Properties predicted by machine learning (not first-principles results)

ML-r2SCAN+rVV10 predicts that SrMg2Bi2(10-11) grown on cubic SrZrO3(100) (remark: this method failed a lab check) has a work of separation of 1.2 J/m².
ML-r2SCAN+rVV10 predicts that R-3c TeO3(01-12) on Pmmn Cu3Sn(100) (remark: this method failed a lab check) has a work of separation of 2.9 J/m².